compound  symmetry  functional  predicted band gap [eV]
monoclinic O5PSb  C2/c, monoclinic  ML-HSE  4.87